Estimated by a model fitted to DFT

* monoclinic HfO2 (space group P21/c), sulfur–boron defect pair (S_O–B_Hf): ML-hybrid DFT (HSE06) (remark: shallow levels aren't counted) (+1/−1) defect level above the top of the valence band 2.49 eV
* 4H-SiC (space group P63mc), chromium–phosphorus defect pair (Cr_i–P_C): estimated hybrid DFT (HSE06) (remark: shallow levels aren't counted) (+1/0) defect level above the top of the valence band 2.52 eV
* monoclinic ZrO2 (space group P21/c), interstitial aluminum diffusion, triply positive: ML-DFT (r2SCAN) migration barrier 2.21 eV
* GaN, chromium–sulfur defect pair (Cr_i–S_N): ML-estimated hybrid DFT (HSE06) binding energy Eb (S_N^+1 + Cr_i^+2 ⇌ (S_N-Cr_i)^+3, isolated defects minus complex) -1.21 eV